SrLaS2F (P4/nmm) by ML-HSE06 hybrid DFT → predicted E_g 1.46 eV
SnTl4TeSe3 (Aea2) by ML-HSEsol → predicted E_g 1.28 eV
MoCs2O2F4 (Cmc21) by ML-HSE06 hybrid DFT → predicted E_g 5.27 eV
Th2Zr3Mo5O10 (Pm-3) by ML-HSE06 hybrid DFT → predicted E_g 0.00 eV
C36H30I2S2Pd (P-1) by ML-HSE06 hybrid DFT → predicted E_g 2.56 eV
Bi5S5Cl (P21/m) by ML-HSE06 hybrid DFT → predicted E_g 0.12 eV
Rb3TlSn2Sb4Se12 (P21) by ML-HSE06 hybrid DFT → predicted E_g 1.74 eV
Ta5Ba6O18 (R-3m) by ML-HSE06 hybrid DFT → predicted E_g 0.00 eV
Ga2K3GeCl11 (P4mm) by ML-HSE06 hybrid DFT → predicted E_g 4.71 eV
Cr5Ce6B4C6Se3 (C2/c) by ML-HSE06 hybrid DFT → predicted E_g 0.00 eV
Mo4GaHf2Y3O17 (Cm) by ML-HSE06 hybrid DFT → predicted E_g 1.78 eV
Mn3La19Se8S20 (Pm) by ML-HSE06 hybrid DFT → predicted E_g 0.11 eV
AgNiLa6 (I4/mmm) by ML-HSE06 hybrid DFT → predicted E_g 0.00 eV
LiI (R3) by ML-DD-r²SCANH with spin-orbit coupling → predicted E_g 6.69 eV
C12H36AgBiI12N4 (P-1) by ML-HSE06 hybrid DFT → predicted E_g 2.79 eV
SiW6O17 (Cmmm) by ML-HSE06 hybrid DFT → predicted E_g 0.00 eV
Ca2Sn3O8 (P63mc) by ML-evGW0 → predicted E_g 4.95 eV
AgPu2SBr7 (Immm) by ML-HSE06 hybrid DFT → predicted E_g 1.22 eV
Ni10Mg6Ca9O30 (I4/mmm) by ML-HSE06 hybrid DFT → predicted E_g 0.04 eV
Al5Cd6GaSe15 (Cc) by ML-HSE06+D3 → predicted E_g 2.38 eV
VF3 (C2/c) by ML-GW (G0W0 from r²SCAN) → predicted E_g 2.67 eV
La6Sb3AsP2 (C2/m) by ML-HSE06 hybrid DFT → predicted E_g 0.00 eV
Pr2BrNO8 (Cmce) by ML-DD-r²SCANH with spin-orbit coupling (remark: 4f levels left out) → predicted E_g 6.07 eV
WMgTlKO4 (R3c) by ML-HSE06 hybrid DFT → predicted E_g 1.61 eV
Mn4VSe5 (I4/m) by ML-HSE06 hybrid DFT → predicted E_g 2.19 eV
Cs2K2Li2YScAs4 (Ibam) by ML-HSE06 hybrid DFT → predicted E_g 2.03 eV
WZnO4 (P2/c) by ML-G0W0 with spin-orbit coupling → predicted E_g 4.63 eV
La2O2S (P63/mmc) by ML-HSE06 hybrid DFT → predicted E_g 3.90 eV
Mg2V12AgN4 (R3m) by ML-HSE06 hybrid DFT → predicted E_g 0.00 eV
In6Ba11As2Se18S4 (P21/c) by ML-HSE06+D3 → predicted E_g 2.14 eV
Ba12Ga14O33 (P1) by ML-HSE06 hybrid DFT → predicted E_g 4.22 eV
WEr2O6 (C2/c) by ML-HSE06 hybrid DFT (remark: 4f levels left out) → predicted E_g 4.17 eV